Estimated by a model fitted to DFT

CaF2 in Fm-3m, Ni substituting Ca and migrating via a Ca vacancy in charge state -2, fluorite-type | ML-predicted r2SCAN | hopping barrier for long-range diffusion 1.83 eV